Surrogate-model predictions for materials that may not exist (not simulated directly)

ML-DFT (r2SCAN) predicts that Sc4MnRu3 (space group I4/mmm, tetragonal) has an elastic constant (C13) of 82 GPa.
ML-r2SCAN+rVV10 predicts that La3Tl3SiTe2N6 (space group R-3m) has an elastic constant (C13) of 31 GPa.
ML-r2SCAN+U gives Y2W2O7 (space group C2/m) an elastic constant (C13) of 137 GPa.
ML-r2SCAN+rVV10 gives Ba2ZnInN (space group P2_1/m, monoclinic) an elastic constant (C13) of 23 GPa.
ML-DFT (r2SCAN) gives YCa2Rh (space group Pnma, orthorhombic) an elastic constant (C13) of 27 GPa.
ML-DFT (r2SCAN) gives Ta2GeC (space group P63/mmc) an elastic constant (C13) of 185 GPa.
ML-DFT (r2SCAN) predicts that YMg2Co (space group P-1, triclinic) has an elastic constant (C13) of 31 GPa.
ML-r2SCAN+rVV10 gives Ba2Zn2Bi3Se3Cl11 (space group Cc, monoclinic) an elastic constant (C13) of 18 GPa.
ML-DFT (r2SCAN) predicts that SrCuNi2 (space group Cmcm, orthorhombic) has an elastic constant (C13) of 40 GPa.
ML-DFT (r2SCAN) gives CaNiPdSi2 (space group I-4m2, tetragonal) an elastic constant (C13) of 90 GPa.
ML-DFT (r2SCAN) predicts that Sr25Mg3Zn20In2 (space group Pm, monoclinic) has an elastic constant (C13) of 15 GPa.
ML-DFT (r2SCAN) gives Na3V5O14 (space group P31m, trigonal) an elastic constant (C13) of 25 GPa.
ML-DFT (r2SCAN) predicts that Zn6MoMn (space group P4/mmm, tetragonal) has an elastic constant (C13) of 91 GPa.
ML-DFT (r2SCAN) predicts that RaSr4Cu2As4 (space group P4/ncc, tetragonal) has an elastic constant (C13) of 25 GPa.
ML-DFT (r2SCAN) gives Ca2PdCuAl4 (space group Amm2) an elastic constant (C13) of 28 GPa.
ML-DFT (r2SCAN) gives LaSc2Cu4Ge2Si2 (space group Immm) an elastic constant (C13) of 57 GPa.
ML-DFT (r2SCAN) predicts that Sm2SiO5 (space group C2/c, monoclinic) has an elastic constant (C13) of 74 GPa.
ML-DFT (r2SCAN) gives Na2MnPt3 (space group R-3m, rhombohedral) an elastic constant (C13) of 67 GPa.
ML-DFT (r2SCAN) gives TiZrAs2S2 (space group P312, trigonal) an elastic constant (C13) of 55 GPa.
ML-DFT (r2SCAN) gives SrBa3Al8 (space group C2) an elastic constant (C13) of 22 GPa.
ML-DFT (r2SCAN) predicts that Ti10Sb2Te3Se5 (space group P6mm, hexagonal) has an elastic constant (C13) of 47 GPa.
ML-DFT (r2SCAN) predicts that BiMg2AsO6 (space group R3) has an elastic constant (C13) of 77 GPa.
ML-DFT (r2SCAN) gives Sc4V3Ga3Ru18 (space group C2, monoclinic) an elastic constant (C13) of 156 GPa.
ML-DFT (r2SCAN) predicts that Ba3GaAlSn2 (space group Imm2, orthorhombic) has an elastic constant (C13) of 17 GPa.